ML estimates (not calculations):

When La2Au4FeGe3 (space group P-4m2) is calculated with ML-r²SCAN, the largest intraband plasma frequency is 3.33 eV.
When SrY2MgAg4 (space group R-3m) is calculated with ML-r²SCAN, the largest intraband plasma frequency is 3.77 eV.
We ran ML-r²SCAN on CaFe6Sn6 (space group I4/m) and found that its largest intraband plasma frequency is 2.46 eV.
We ran ML-r²SCAN on Y2Ir2Zn (space group C2/c) and found that its largest intraband plasma frequency is 2.67 eV.
We ran ML-r²SCAN on La8Al18Zn4Ni3Ag4 (space group I4mm) and found that its largest intraband plasma frequency is 3.36 eV.
When Zr6CuBi2 (space group P-62m) is calculated with ML-r²SCAN, the largest intraband plasma frequency is 4.34 eV.
When Rh2PtMn3 (space group P-3m1) is calculated with ML-r²SCAN, the largest intraband plasma frequency is 4.08 eV.
When Mg7Nb2ZnIr3Rh4 (space group Pm) is calculated with ML-r²SCAN, the largest intraband plasma frequency is 3.65 eV.
When Sr2CaNiO (space group P4/mmm) is calculated with ML-r²SCAN+rVV10, the largest intraband plasma frequency is 2.67 eV.
We ran ML-r²SCAN on Y2AuIn5 (space group C2/m) and found that its largest intraband plasma frequency is 4.39 eV.
We ran ML-r²SCAN on CoSiGe (space group P21/c) and found that its largest intraband plasma frequency is 3.96 eV.
When Y2FePd3Si4 (space group P-4m2) is calculated with ML-r²SCAN, the largest intraband plasma frequency is 3.01 eV.
When LaPu5InGa4B2 (space group P63mc) is calculated with ML-r²SCAN, the largest intraband plasma frequency is 1.39 eV.
We ran ML-r²SCAN on Sr2Zn3InCu6Ge2 (space group P42/m) and found that its largest intraband plasma frequency is 5.23 eV.
When LaEr3 (space group Cmcm) is calculated with ML-r²SCAN, the largest intraband plasma frequency is 3.16 eV.
We ran ML-r²SCAN on SrScAu2Al (space group I-4m2) and found that its largest intraband plasma frequency is 3.95 eV.
We ran ML-r²SCAN on ScPtGeO (space group P4/nmm) and found that its largest intraband plasma frequency is 5.16 eV.
We ran ML-r²SCAN on CaY2Ag9 (space group P4/mmm) and found that its largest intraband plasma frequency is 4.84 eV.
When V2Mg3Au4 (space group C2/m) is calculated with ML-r²SCAN, the largest intraband plasma frequency is 3.21 eV.
We ran ML-r²SCAN on SrSc2Sn (space group I4/mmm) and found that its largest intraband plasma frequency is 2.31 eV.
When Mn2PtAl (space group P4/mmm) is calculated with ML-r²SCAN, the largest intraband plasma frequency is 4.47 eV.
We ran ML-r²SCAN+rVV10 on AuGe2Te4 (space group R-3m) and found that its largest intraband plasma frequency is 4.07 eV.
We ran ML-r²SCAN on YFe2Se4 (space group Cmcm) and found that its largest intraband plasma frequency is 1.57 eV.
We ran ML-r²SCAN on Y2Ni2InZn3 (space group Cm) and found that its largest intraband plasma frequency is 4.65 eV.